Machine-learning estimates, not calculations

1. zircon-type NbBO₄(110) on cubic LaN(100): ML-estimated r²SCAN+rVV10 work of separation 0.86 J/m2
2. P-62m Pd2Si(0001) on I4/m Nb21S8(100): ML-estimated r²SCAN+rVV10 work of separation 2.93 J/m2
3. hexagonal MgB₂(10-11) on tetragonal Hf₃Si₂(110): ML-estimated r²SCAN+rVV10 work of separation 3.98 J/m2
4. Fm-3m CdF2(111) on Fm-3m Rb2Te(111): ML-estimated r²SCAN+rVV10 work of separation 0.26 J/m2
5. Pt(001)/Pd₂Si(0001): ML-estimated r²SCAN+rVV10 (remark: this method has passed no lab check, and failed one on pairs that react) work of separation 3.85 J/m2
6. 1T'-MoTe₂(001) on CsCl-type TbZn(100): ML-estimated r²SCAN+rVV10 work of separation 1.93 J/m2
7. hexagonal HfB₂(0001) on CsCl-type NdZn(111): ML-estimated r²SCAN+rVV10 work of separation 4.54 J/m2
8. P212121 BeO2H2(001) on P63/mmc Li3As(10-11): ML-estimated r²SCAN+rVV10 work of separation 0.84 J/m2
9. tetragonal Nb₅Si₃(100) on tetragonal NbP(001): ML-estimated r²SCAN+rVV10 work of separation 4.34 J/m2
10. pyroxene-type BiGaO₃(001) on hexagonal AlN(10-10): ML-estimated r²SCAN+rVV10 work of separation 1.86 J/m2
11. TaN(10-11) (P-6m2) on bcc Li(111): ML-estimated r²SCAN+rVV10 work of separation 2.2 J/m2
12. F-43m AlP(111)A on Immm Sr2PdO3(101): ML-estimated r²SCAN+rVV10 work of separation 1.73 J/m2
13. rhombohedral BiFeO₃(11-20) on half-Heusler TmNiSb(110): ML-estimated r²SCAN+rVV10 work of separation 2.25 J/m2
14. I4/mmm MoSi2(101) on I41/amd Mo2N(001): ML-estimated r²SCAN+rVV10 work of separation 3.27 J/m2
15. Cu3Au-type PaIr₃(100) on tetragonal NdOBr(001): ML-estimated r²SCAN+rVV10 (remark: this method failed a lab check: work of separation) work of separation 0.81 J/m2
16. hexagonal HfB₂(0001) on rutile IrO₂(100): ML-estimated r²SCAN+rVV10 work of separation 5.91 J/m2
17. tetragonal Cr₅B₃(112) on tetragonal Ba₂PbO₄(112): ML-estimated r²SCAN+rVV10 (remark: this method failed a lab check: work of separation) work of separation 3.53 J/m2
18. Sb(0001)/VN(001): ML-estimated r²SCAN+rVV10 (remark: this method has passed no lab check, and failed one on pairs that react) work of separation 0.8 J/m2
19. fcc Al(111) on hexagonal Hf₂S(10-10): ML-estimated r²SCAN+rVV10 work of separation 2.06 J/m2
20. cubic YPt₃(111) on tetragonal AlInP₂(100) [zincblende (110)]: ML-estimated r²SCAN+rVV10 (remark: this method failed a lab check: work of separation) work of separation 2.21 J/m2
21. P-3m1 MgAl2C2(0001) on P63mc ZnO(11-20): ML-estimated r²SCAN+rVV10 work of separation 1.87 J/m2
22. Fm-3m Ag(110) on I4/mmm Sr4As2O(001): ML-estimated r²SCAN+rVV10 (remark: this method failed a lab check: work of separation) work of separation 1.06 J/m2
23. P42/mnm IrO2(110) on Pnnm CrB4(100): ML-estimated r²SCAN+rVV10 work of separation 3.83 J/m2
24. hexagonal Tm(0001) on cubic ZrRu(100): ML-estimated r²SCAN+rVV10 work of separation 4.42 J/m2